ML-DFT (r2SCAN) predicts that ZnZrP (#189) (remark: without LO-TO splitting) has a highest zone-center phonon frequency of 344 cm⁻¹.
ML-DFT (r2SCAN) gives NiCuZn2Al2 (#5) a plasma frequency of 5.67 eV.
ML-r2SCAN+rVV10 gives glassy Sn0.67Zn0.22Mg0.11O1.67 (remark: a learned potential made the glass) a formation energy of -1.82 eV/atom.
ML-r2SCAN with HSE06 band edges predicts that LaPt5 deposited on AlN(10-10) (remark: this method failed a lab check) has an electron barrier of 3.29 eV.
ML-DFT (r2SCAN) predicts that the (103) surface of Mn5Ge2As (I4/mcm) has a work function of 4.26 eV.
ML-r2SCAN with HSE06 band edges gives Rh2Si deposited on ZnO(000-1) (remark: this method failed a lab check) an electron barrier of 0.10 eV.
ML-r2SCAN with HSE06 band edges gives interstitial H in TiGeO4 (Cmmm) (in the growth that favours it most) (remark: further charges may be stable) a formation energy with Fermi level in mid gap of -0.26 eV.
ML-r2SCAN+D3 predicts that glassy Ge44Se42Te14 (remark: a learned potential made the glass) has a formation energy of -0.10 eV/atom.
ML-DFT (r2SCAN) predicts that Cr2CaB6 (#71) has a formation energy of -0.40 eV per atom.
ML-DFT (r2SCAN) predicts that a dilute solid solution of manganese in Mo (molybdenum) (#223) has a heat of solution from its element of 0.25 eV.
ML-r2SCAN+rVV10 gives amorphous Zr18Se29S53 (remark: a learned potential made the glass) a Young's modulus of 23.2 GPa.
ML-r2SCAN+rVV10 gives glassy Ba0.45Ta0.39Bi0.16O1.665 (remark: a learned potential made the glass) a Young's modulus of 47.8 GPa.
ML-DFT (r2SCAN) predicts that IrOs2B6 (#63) has a resistivity at 300 K of 14.9 μΩ cm.
ML-r2SCAN+rVV10 with HSE06 band edges predicts that ThOTe(001) (P4/nmm) on Sb2S3(100) (Pnma) has a valence offset (film less substrate) of 0.24 eV.
ML-DFT (r2SCAN) gives the (010) surface of Y2ZrO5 (Cmcm) an ionization potential of 6.29 eV.
ML-DFT (r2SCAN) gives CeCo2La2NiO8(113) surface (#125) an ionization potential of 4.45 eV.